Neural-network predictions for materials that may not exist

ML-r2SCAN with HSE06 band edges run on CaTeB14 (Imma), Ca vacancy (remark: further charges may be stable) finished: (0/1−) defect level above the top of the valence band = 0.64 eV
ML-r2SCAN+rVV10 with HSE06 band edges run on monoclinic In6 Se7 (P2_1/m), C_Se center (remark: further charges may be stable) finished: (0/1−) defect level above the top of the valence band = 0.05 eV
ML-HSE06 run on tetragonal As4 Si1 Sn1 Zn2 (I-4), P_Si center (remark: further charges may be stable) finished: (0/1−) defect level above the top of the valence band = 1.40 eV
ML-DD-RSH-CAM run on tetragonal As4 Be1 Cd1 Si2 (I-4), V_As center (remark: further charges may be stable) finished: (0/1−) defect level above the top of the valence band = 0.64 eV
ML-DD-RSH-CAM run on rhombohedral Mg1 S2 Zn1 (R3m), V_S center (remark: further charges may be stable) finished: (0/1−) defect level above the top of the valence band = 4.18 eV
ML-HSE06 run on hexagonal Cu1 Er3 S7 Sn1 (P6_3), Sn-site vanadium (remark: further charges may be stable; 4f levels left out) finished: (0/1−) defect level above the top of the valence band = 0.90 eV
ML-r2SCAN with HSE06 band edges run on hexagonal Ga1 N1 (P6_3mc), Ga-site vanadium (remark: further charges may be stable) finished: (0/1−) defect level above the top of the valence band = 3.54 eV
ML-HSE06 run on triclinic C13H15F5OZn (P-1), V_F center (remark: further charges may be stable) finished: (0/1−) defect level above the top of the valence band = 4.48 eV
ML-r2SCAN+rVV10 with HSE06 band edges run on GeSe (Pnma), Ga on Ge's site (remark: further charges may be stable) finished: (0/1−) defect level above the top of the valence band = 0.47 eV
ML-HSE06 run on SrCd3TiN4 (I41/a), Li on Cd's site (remark: further charges may be stable) finished: (0/1−) defect level above the top of the valence band = 0.22 eV
ML-r2SCAN+rVV10 with HSE06 band edges run on Cu2CdSiTe4 (I-42m), Li on Cd's site (remark: further charges may be stable) finished: (0/1−) defect level above the top of the valence band = 0.03 eV
ML-HSE06 run on monoclinic Al4 O8 Ti1 (C2/m), Ga_Ti center (remark: further charges may be stable) finished: (0/1−) defect level above the top of the valence band = 0.96 eV